Machine-learning estimates, not calculations

θ-Al2O3, Hf_Al-Li_i pair by estimated HSE06 => reaction energy gain for Hf_Al(-1) + Li_i(+1) → Hf_Al–Li_i(0) 1.18 eV
cubic diamond (carbon), vacancy neighboring a vanadium interstitial defect by surrogate DFT-HSE06 => association energy ((V(C)-vanadium(i))⁻¹ formed from V(C)⁻¹ + vanadium(i)⁰, energy released on pairing) 7.86 eV
wurtzite ZnO, complex of substitutional In on the Zn site and Ta occupying one Zn site at nearest-neighbour separation by ML-estimated HSE06 => binding energy (positive if they attract) (In_Zn(+1) + Ta_Zn(+1) → In_Zn–Ta_Zn(+2)) -0.4 eV
β-Si3N4, nearest-neighbor pair of the Si vacancy and Y replacing a Si atom by estimated HSE06 => binding energy with pair and constituents neutral 2.53 eV